Estimated by a model fitted to DFT

SrO(100) [Fm-3m] covered by PaN(111) [Fm-3m]; ML-estimated r2SCAN+rVV10 (remark: this method failed a lab check: work of separation); ideal work of separation (W_sep): 1.1 J/m2
TaNi2(001) [I4/mmm] covered by V3B2(100) [P4/mbm]; ML-estimated r2SCAN+rVV10; ideal work of separation (W_sep): 5.3 J/m2
B6O(01-12) [R-3m] covered by Ca3Ti2O7(100) [Cmc2_1]; ML-estimated r2SCAN+rVV10; ideal work of separation (W_sep): 2.1 J/m2
Mg(10-10) [P6_3/mmc] covered by ScAs(100) [Fm-3m]; ML-estimated r2SCAN+rVV10; ideal work of separation (W_sep): 1.1 J/m2
ScGe(111) [Cmcm] covered by ScSi(010) [Cmcm]; ML-estimated r2SCAN+rVV10; ideal work of separation (W_sep): 1.7 J/m2